The ML-estimated Debye temperature θ_D of Os0.13Pd0.87 is close to 267 K.
So the ML-estimated characteristic Debye temperature of Mo5P1.2Ga1.8 is 460 K.
The ML-estimated Debye temperature of SrCo2B2 (room temperature) is 452 K.
Actually the ML-estimated Debye temperature θ_D of FeRh8 is 446 K.
It is well established that the ML-estimated Debye temperature of C0.8N0.2H4 is 311 K.
What's the ML-estimated characteristic Debye temperature of Sb2Ge3? It's 280 kelvin.
SiVTiNi [F-43m, no. 216] possesses an ML-estimated θ_D of 550 K.
Datasheet — LuNb2Al20
ML-estimated Debye temperature ........ 458 K
The material of interest, EuPtAl, has an ML-estimated Debye temperature Θ_D of 217 kelvin.
material=Li3Cu11, property=ML-estimated Debye temperature, value=340 kelvin